Output of a DFT surrogate for real and hypothetical materials (not calculations):

We ran ML-r²SCAN on monoclinic intermetallic Mn$_{2}$Al$_{5}$(20-1) surface in C2/c and found that its electron work function is 4.28 eV.
We ran an ML model of a dielectric-dependent hybrid + SOC on NaTa0.5Sb0.5O3/PbSnO3 on Sr0.5Pb0.5Zr0.25Ge0.75O3(001) (remark: this method failed a lab check) and found that its conduction-band offset (PbSnO$_{3}$ minus NaTa$_{0.5}$Sb$_{0.5}$O$_{3}$) is -0.98 eV.
When Sr3Pd on amorphous Al2O3 is calculated with ML-r²SCAN (remark: a learned potential made the glass), the work of separation with slabs frozen at the interface geometry is 2.18 J/m².
When rhombohedral intermetallic RhPd$_{2}$Sr in R-3m is calculated with ML-r²SCAN, the estimated bandgap energy is 0.00 eV.
When orthorhombic SmNi₄Si in Cmmm, no. 65 is calculated with ML-r²SCAN, the modulus of rigidity is 75 GPa.
When tetragonal intermetallic ZnGa$_{8}$Al$_{2}$ in P4/mmm is calculated with ML-r²SCAN, the modulus of rigidity is 9.5 GPa.
We ran ML-HSE06 + SOC on the Cd$_{0.4375}$Mg$_{0.5625}$S$_{0.5}$Se$_{0.5}$/HgMgSe (43.75% Hg) heterojunction grown on In$_{0.555}$Ga$_{0.445}$As(110) (remark: this method failed a lab check) and found that its valence-band offset (Cd$_{0.4375}$Mg$_{0.5625}$S$_{0.5}$Se$_{0.5}$ minus Hg$_{0.4375}$Mg$_{0.5625}$Se) is -0.65 eV.
We ran ML-r²SCAN+rVV10 on hexagonal TaGe$_{2}$(0001) grown on hexagonal C(0001) (remark: this method failed a lab check) and found that its interface separation energy is 0.48 J/m².
We ran ML-r²SCAN+rVV10 on monoclinic CsAsSe$_{2}$ in Cc and found that its formation enthalpy is -0.73 eV atom⁻¹.
When NiSb on ZnO(0001) is calculated with ML-r²SCAN, the energy per unit interface area is 1.18 J/m².
When V$_{3}$Ir on F-terminated diamond(110) is calculated with ML-r²SCAN with HSE06 band edges (remark: this method failed a lab check), the n-type barrier height is 0.89 eV.
When tetragonal Ca$_{2}$Ba$_{2}$SbAsO in I4mm is calculated with ML-r²SCAN (remark: without LO-TO splitting), the highest Γ-point phonon frequency is 298 1/cm.
We ran ML-r²SCAN on tetragonal Pb$_{2}$GeO$_{4}$ in I-42d and found that its ε$_{∞}$ (r2SCAN) is 4.52.
We ran ML-r²SCAN on NaSb(AsO4)2 in R-3 and found that its ε$_{∞}$ (r2SCAN) is 3.05.
We ran ML-r²SCAN on monoclinic barium strontium thulium arsenide Ba$_{3}$Sr$_{3}$Tm$_{4}$As$_{8}$(010) surface in Cm and found that its surface energy γ is 0.85 J/m².
When a Ti$_{3}$C$_{2}$Cl$_{2}$ contact to 1L h-BN is calculated with ML-r²SCAN+rVV10 with HSE06 band edges (remark: this method failed a lab check), the n-type barrier height is 3.57 eV.
We ran ML-r²SCAN on Na2Cu2GeSe4 in C2/m (remark: without LO-TO splitting) and found that its highest Γ-point phonon frequency is 241 1/cm.
We ran ML-r²SCAN+rVV10 on CaY2Sb2O in I4/mmm and found that its estimated bandgap energy is 0.00 eV.
We ran ML-r²SCAN on monoclinic Bi$_{4}$Sn$_{2}$In$_{8}$Zr$_{18}$Mg$_{3}$ in P2 and found that its plasma frequency is 2.11 eV.
When Ca(001) on V-ended VB2(0001) (aluminium diboride structure) is calculated with ML-r²SCAN+rVV10 (remark: this method failed a lab check), the work of interfacial separation per unit area is 2.10 J/m².
When orthorhombic molybdenum platinum silicide MoPtSi in Ama2 is calculated with ML-r²SCAN, the formation enthalpy is -0.49 eV atom⁻¹.
When hexagonal silver gallium sulfide AgGaS$_{2}$ in P6$_{3}$/mmc is calculated with ML-r²SCAN+rVV10, the ε(0) is 15.5.
We ran ML-HSE06 + SOC on the InGaAs (18.75% In)/GaAsP (6.25% P) heterojunction grown on GaAs(110) (remark: this method failed a lab check) and found that its valence-band offset (In$_{0.1875}$Ga$_{0.8125}$As minus GaAs$_{0.9375}$P$_{0.0625}$) is 0.13 eV.
We ran ML-r²SCAN+rVV10 on amorphous GeO$_{2}$/SiO$_{2}$-doped HfO$_{2}$ (7 mol% GeO$_{2}$ and 3 mol% SiO$_{2}$) (remark: a learned potential made the glass) and found that its mass density (ρ) is 8.95 g/cm3.